Surrogate-model predictions

formula, theory, remark, ideal work of separation [J/m²]
antifluorite Rh2P(111)/hexagonal WC(11-20) stack, estimated r²SCAN+rVV10, -, 3.6
hexagonal Mo2GaC(10-12)/t-HfO2(101) stack, estimated r²SCAN+rVV10, this method failed a lab check: work of separation, 1.3
ε-GaSe(0001)/anti-K2NiF4-type Ca4P2O(001) stack, estimated r²SCAN+rVV10, -, 0.4
ilmenite-type CaSnO3(10-14)/tetragonal Pb2ZrTiO6(110) [perovskite (100)] stack, estimated r²SCAN+rVV10, -, 1.6
P6/mmm ZrB2(10-11) on Pm-3m LaSn3(110), estimated r²SCAN+rVV10, -, 1.8
hexagonal TaSi2(0001)/orthorhombic FeAl3Si2(110) stack, estimated r²SCAN+rVV10, -, 3
Fm-3m LiF(100) on Pnna GeAsSe(001), estimated r²SCAN+rVV10, -, 0.2
orthorhombic V2B3(010)/rhombohedral CuGaO2(01-12) stack, estimated r²SCAN+rVV10, this method failed a lab check: work of separation, 2.4